Approximate values from a learned model for known or invented materials (not simulated directly)

Formula & Symmetry & Functional & Onset of direct absorption at 10 per μm [eV] \\
\hline
BiSnF$_{5}$ & P1 & ML-r2SCAN shifted to the HSE06 gap + spin-orbit coupling & 4.40 \\
Tb$_{4}$NS$_{3}$Cl$_{3}$ & P6$_{3}$mc & ML-r2SCAN shifted to the HSE06 gap & 4.38 \\